Approximate values from a learned model for real and hypothetical materials (not simulated directly)

* monolayer InSe on TiSe2: ML-r2SCAN+rVV10 rigid work of separation 0.24 J m-2